ML estimates for real and hypothetical materials (not calculations)

| Compound | Space group | Method | Modulus of elasticity in tension [GPa] |
|---|---|---|---|
| BaSb2Te4 | Cmcm | ML-r2SCAN+rVV10 | 42.9 |